Surrogate-model predictions

Compound & Functional & Remark & Work of separation [J/m²] \\
\hline
tetragonal CoPt(100)/cubic NaCl(100) stack & estimated r²SCAN+rVV10 & this method failed a lab check: work of separation & 0.64 \\
Imma BaAg2(011) on Pm-3m HfRu(100) & estimated r²SCAN+rVV10 & - & 2.37 \\
rhombohedral RbYS$_2$(10-14)/cubic SrF$_2$(110) stack & estimated r²SCAN+rVV10 & - & 0.8 \\
NiAl(110) on an antifluorite-structured Na$_2$O(110) substrate & estimated r²SCAN+rVV10 & this method failed a lab check: a work of adhesion's change between two substrates & 1.36 \\
orthorhombic RuB$_2$(001)/cubic V$_3$Ge(100) stack & estimated r²SCAN+rVV10 & - & 5.27 \\
Cd(0001) on LiCl(110) (rock salt structure) & estimated r²SCAN+rVV10 & this method failed a lab check: a work of adhesion's change between two substrates & 0.33 \\
Cmc21 MoP2(010) on P63/mmc Zn(0001) & estimated r²SCAN+rVV10 & - & 1.03 \\
tetragonal Fe$_2$B(001)/orthorhombic HfSi(110) stack & estimated r²SCAN+rVV10 & - & 3.6 \\
P6/mmm AlB2(10-11) on P42/mnm GeO2(100) & estimated r²SCAN+rVV10 & this method failed a lab check: work of separation & 1.42 \\
monoclinic TiO(20-1)/cubic Pd$_3$Sn(100) stack & estimated r²SCAN+rVV10 & - & 3.13 \\
P63/mmc Ta2GaC(0001) on R-3m RbYS2(10-11) & estimated r²SCAN+rVV10 & this method failed a lab check: work of separation & 1.29 \\
Sb(0001) on MoSi2(101) (molybdenum disilicide structure) & estimated r²SCAN+rVV10 & this method has passed no lab check, and failed one on pairs that react & 1.2 \\
bcc Cs(100)/C15 PrMg$_2$(100) stack & estimated r²SCAN+rVV10 & - & 0.62 \\
hexagonal NiSb(10-10)/orthorhombic La$_3$TaO$_7$(100) stack & estimated r²SCAN+rVV10 & this method failed a lab check: work of separation & 0.65 \\
hexagonal WC(11-20)/cubic YMg(100) stack & estimated r²SCAN+rVV10 & - & 3.36 \\
orthorhombic NiSi(011)/orthorhombic Rb$_2$Se$_3$(110) stack & estimated r²SCAN+rVV10 & this method failed a lab check: work of separation & 0.74 \\
Pnma PdGe(101) on P213 PtAl(100) & estimated r²SCAN+rVV10 & - & 2.3 \\
half-Heusler LiZnN(100)/Ruddlesden-Popper Ba$_2$ZrS$_4$(001) stack & estimated r²SCAN+rVV10 & - & 0.83 \\
L12 VRh$_3$(111)/hexagonal SrPd$_5$(0001) stack & estimated r²SCAN+rVV10 & - & 4.18 \\
Pb(001) on a CuAl2-structured Ni$_2$B(112) substrate & estimated r²SCAN+rVV10 & this method has passed no lab check, and failed one on pairs that react & 2.18 \\
orthorhombic Fe$_3$Al$_2$Si$_4$(001)/tetragonal HfSiS(001) stack & estimated r²SCAN+rVV10 & - & 1.42 \\
cubic Ba$_3$SnO(111)/cubic Cs$_2$TeBr$_6$(111) stack & estimated r²SCAN+rVV10 & this method failed a lab check: work of separation & 1.54 \\
tetragonal CuAl$_2$(110)/hexagonal Be(10-10) stack & estimated r²SCAN+rVV10 & - & 2.48 \\
orthorhombic YSi(010)/cubic Si(110) stack & estimated r²SCAN+rVV10 & this method failed a lab check: work of separation & 2.19 \\